1. Ni<sub>2</sub>GaO<sub>2</sub>(PO<sub>3</sub>) [No. 55]: ML-HSE06 estimated E<sub>gap</sub> 3.98 eV